amorphous Si₃₇B₅C₂₃N₃₅ (2.743 g/cc) was studied in ML-r²SCAN+rVV10 (remark: a learned potential made the glass), where its Young modulus equals 248 GPa. Within ML-r²SCAN+rVV10, amorphous Au56Y22B22 oxide (remark: a learned potential made the glass) is found to have a Young modulus of 62 GPa.